formula	space group	theory	remark	highest phonon wavenumber at q = 0 (without LO–TO splitting) [1/cm]
ZrCaTeO6	P-31c	ML-r²SCAN	without LO-TO splitting	703
Co2CO4	R-3m	ML-r2SCAN+U	without LO-TO splitting	1541
Ac6WO12	R-3	ML-r2SCANh	without LO-TO splitting	729
FeCsF4	Pnma	ML-r2SCAN+U+rVV10	without LO-TO splitting	604
Te2S5	P21	ML-r²SCAN	without LO-TO splitting	487
TlAlO2	Pbcm	ML-r²SCAN	without LO-TO splitting	902
RbBi(SCP)4	P21212	ML-r²SCAN	without LO-TO splitting	1461
V2Cr2OF6	Fd-3m	ML-r2SCAN+U	without LO-TO splitting	546
Cu2Ra3O4F2	I4/mmm	ML-r²SCAN	without LO-TO splitting	492
GaAg4Se4	I-42m	ML-r²SCAN	without LO-TO splitting	232
Li6Zr6HCl18	P1	ML-r²SCAN	without LO-TO splitting	853
Ta2Ca3O8	C2/c	ML-r2SCAN0	without LO-TO splitting	842
Ti3Ba2Se8	C2/m	ML-r2SCAN+rVV10	without LO-TO splitting	283
Ra2Si3O8	P1	ML-r2SCAN0	without LO-TO splitting	1158
PdBaTeO6	P312	ML-r²SCAN	without LO-TO splitting	662
Mn3CoCuSbTe3	P-1	ML-r2SCAN+rVV10	without LO-TO splitting	231
Ga2SeS	P21/c	ML-r2SCAN+rVV10	without LO-TO splitting	362
Al5BO5	R3	ML-r²SCAN	without LO-TO splitting	920
MgZnSiO4	I212121	ML-r2SCANh	without LO-TO splitting	936
BiCaS2F	P4/nmm	ML-r2SCAN+rVV10	without LO-TO splitting	391
Sr32RhSn16	Im-3m	ML-r²SCAN	without LO-TO splitting	158
CdSnAs2	I-42d	ML-HSEsol	without LO-TO splitting	235
LaO2H2Cl	P21/m	ML-r2SCAN+rVV10	without LO-TO splitting	3772
Zn2Ca12HN9	Pnnm	ML-r²SCAN	without LO-TO splitting	729
Mn11Sn21	R-3m	ML-r²SCAN	without LO-TO splitting	215
Ag3KSe2	C2/m	ML-r²SCAN	without LO-TO splitting	176
Al2MnO4	C2	ML-r2SCAN+U	without LO-TO splitting	809
GaAlP2	R3m	ML-r2SCAN+rVV10	without LO-TO splitting	445
TbCuAl5O10	Ibam	ML-r²SCAN	without LO-TO splitting	890
RhScF6	R-3	ML-r²SCAN	without LO-TO splitting	626
SnBi2O4F2	Pnma	ML-r²SCAN	without LO-TO splitting	693
ZnSeO3	Pnma	ML-r²SCAN	without LO-TO splitting	786